Values estimated by a neural network for real and hypothetical materials

Q: What does ML-r2SCAN give for Sc4AsPd4Pt2Se11 (Imma, no. 74)?
A: The total DOS at the Fermi energy is 0.365 per eV per atom.

Q: What does ML-r2SCAN give for a neutral missing Ag atom (V_Ag) in Ag3Sn2Si3Se6 (I-43m, no. 217)?
A: The vacancy-induced Δμ_tot is 0.005 Bohr magnetons.

Task: estimate the ML-r2SCAN result for HgZnS2 (mercury zinc sulfide) (Pna2_1, no. 33).
Answer: predicted lowest direct energy gap with spin–orbit effects 1.05 eV

Task: estimate the ML-r2SCAN result for NiBiGaIn2O7 (Cmm2, no. 35).
Answer: polaron binding energy for electrons 106 meV

Q: What does ML-r2SCAN give for Cu2MgTiSe4 (copper magnesium titanium selenide) (I-42m, no. 121)?
A: The max. e31,f (clamped film) is 0.163 C/m².

Q: What does ML-r2SCAN+rVV10 give for BiSn4Te7 (bismuth tin telluride) (Cm, no. 8)?
A: The bulk modulus (K) is 31 GPa.

Task: estimate the ML-r2SCAN+U shifted to the HSE06 gap result for Ra2AcMoO6 (C2/m).
Answer: predicted blueshift of the absorption onset from the bandgap 1.317 eV

Q: What does ML-HSE06 give for SrCu2B3As3S12 (P2_1/c, no. 14)?
A: The electronic part of the polarisability (α_el) is 59.9 Å³ per formula unit.

Task: estimate the ML-HSE06 result for ZrTeO (P-4m2).
Answer: bandgap calculated with spin–orbit coupling (SOC) 0.67 eV

Task: estimate the ML-r2SCAN+rVV10 result for amorphous Al25.2Zr15.4O41N18.4 (remark: a learned potential made the glass).
Answer: average cation coordination number 4.98

Task: estimate the ML-r2SCAN result for intermetallic Y4RhPd3 (Pm, no. 6) (remark: probably metallic, and in good metals electrons carry most of the heat).
Answer: κ_min 0.582 W m⁻¹ K⁻¹

Q: What does ML-r2SCAN give for CuRe2S4 (Fd-3m)?
A: The transport spin polarization P_t is 3 %.

Task: estimate the ML-r2SCAN result for Pd6In2Sb (P-3m1).
Answer: Im ε_inter at ħω = 0.5 eV 69

Q: What does ML-r2SCAN give for K3Eu(PO4)2 (P2_1/m, no. 11)?
A: The magnetic energy difference ΔE = E_other − E_FM (lowest-energy other order) is -3 meV per magnetic atom.

Task: estimate the ML-r2SCAN result for intermetallic MgCaZr2Au (P4/mmm, no. 123).
Answer: interconnect figure of merit ρλ 19.6 ×10⁻¹⁶ Ω m²

Task: estimate the ML-r2SCAN result for Mg3In3Ga4Cu5Au9 (I-4m2).
Answer: elastic tensor component C33 141 GPa

Q: What does ML-r2SCAN with HSE06's shift give for amorphous Ti60Nb27Ta13 oxide (remark: a learned potential made the glass; this method failed a lab check)?
A: The refractive index at 633 nm is 2.325.

Q: What does ML-r2SCAN give for Ca7Ga2Cu6Sb5 (calcium gallium copper antimonide) (Pm, no. 6)?
A: The mean atomic volume is 22.6 A^3/atom.

Task: estimate the ML-r2SCAN result for intermetallic GaCoNi (P4/nmm, no. 129).
Answer: Poisson coefficient 0.337

Q: What does ML-r2SCAN give for intermetallic Zn2Au3 (P4/m, no. 83)?
A: The reflectance (λ = 450 nm) is 65.2 %.

Task: estimate the ML-r2SCAN+rVV10 result for Cs3NbO3Se (P2_1/m, no. 11).
Answer: conduction-band density-of-states effective mass 0.76 m_e

Task: estimate the ML-r2SCAN shifted to the HSE06 gap result for Gd14Y8Ru3O39 (gadolinium yttrium ruthenium oxide) (C2/c, no. 15).
Answer: photon energy at which the direct absorption coefficient reaches 10 μm⁻¹ 3.52 eV

Task: estimate the ML-r2SCAN result for Ta4AlInGaW4Au (I4/m).
Answer: total DOS at the Fermi energy 0.493 per eV per atom

Task: estimate the ML-r2SCAN result for intermetallic Sr2Pd3In2 (C2/m, no. 12).
Answer: bare Drude plasma energy 4.16 eV

Q: What does ML-r2SCAN+rVV10 shifted to the HSE06 gap give for Sr2AsP (Cm, no. 8)?
A: The photon energy at which the direct absorption coefficient reaches 1 μm⁻¹ is 1.29 eV.

Q: What does ML-r2SCAN and r2SCAN+rVV10 give for Ba3VAs3O (Pnma, no. 62)?
A: The ionic contribution to the dielectric constant is 7.1.

Task: estimate the ML-r2SCAN shifted to the HSE06 gap result for K2Si3SnH2O10 (C2/m, no. 12).
Answer: photon energy at which the direct absorption coefficient reaches 1 μm⁻¹ 6.58 eV

Q: What does ML-r2SCAN give for Bi2Sn6Au (C2/m)?
A: The bulk modulus (K) is 48 GPa.

Q: What does ML-r2SCAN give for Cu2HgF6 (copper mercury fluoride) (Pnnm, no. 58)?
A: The constant-volume specific heat capacity at 298 K is 0.441 J/g·K.

Q: What does ML-r2SCAN give for La2Cu2As2Pd3 (P3m1)?
A: The constant-volume specific heat capacity at 298 K is 0.251 J/g·K.

Q: What does ML-r2SCAN give for Zr3MoN6 (zirconium molybdenum nitride) (Cmc2_1, no. 36) (temp. 300 K)?
A: The anharmonic phonon line width in % of frequency (heat-capacity-weighted average) is 1.76.

Task: estimate the ML-r2SCAN result for intermetallic Mg9GaSn2 (P4/mmm, no. 123).
Answer: Im ε_inter at ħω = 0.5 eV 43.4